Estimates for ideal, clean interfaces

Calculations on a Cr (110)/VSi$_{2}$ (11$\bar{2}$1) stack with estimated r²SCAN+rVV10 (remark: this method has passed no lab check, and failed one on pairs that react) yield an interfacial work of separation of 4.19 J/m^2.

Calculations on SrTl (111) on top of Ba$_{3}$SiO$_{5}$ (110) with estimated r²SCAN+rVV10 (remark: this method failed a lab check: work of separation) yield an interfacial work of separation of 1.2 J/m^2.

Calculations on BaTe$_{2}$ (112) on top of Ag$_{2}$SiS$_{3}$ (001) with estimated r²SCAN+rVV10 yield an interfacial work of separation of 0.55 J/m^2.

With estimated r²SCAN+rVV10, we obtain for Sc$_{3}$InN (100) on top of MgPd (110) an interfacial work of separation of 2.51 J/m^2.

With estimated r²SCAN+rVV10, we obtain for P-3m1 HfTe2(0001) on I41md NbP(001) an interfacial work of separation of 1.83 J/m^2.

With estimated r²SCAN+rVV10, we obtain for P63/mmc Hf2S(0001) on P-6m2 ZrTe(11-20) an interfacial work of separation of 2.47 J/m^2.

Calculations on YZn (111) on top of NbO (100) with estimated r²SCAN+rVV10 yield an interfacial work of separation of 3.01 J/m^2.

With estimated r²SCAN+rVV10, we obtain for β-Co (111) on top of ZnWO$_{4}$ (110) (remark: this method failed a lab check: work of separation) an interfacial work of separation of 1.57 J/m^2.

Calculations on Fm-3m Ac(100) on Pm-3m TiIr3(110) with estimated r²SCAN+rVV10 yield an interfacial work of separation of 3.73 J/m^2.

Calculations on P4/mbm Hf3Ge2(110) on P63/mmc Tm(10-10) with estimated r²SCAN+rVV10 yield an interfacial work of separation of 3.23 J/m^2.

Calculations on ScPt (110) on top of CaZrO$_{3}$ (001) with estimated r²SCAN+rVV10 (remark: this method failed a lab check: work of separation) yield an interfacial work of separation of 1.96 J/m^2.

With estimated r²SCAN+rVV10, we obtain for Fm-3m LaMg3(110) on Cmc21 Rb2S3(010) (remark: this method failed a lab check: work of separation) an interfacial work of separation of 2.4 J/m^2.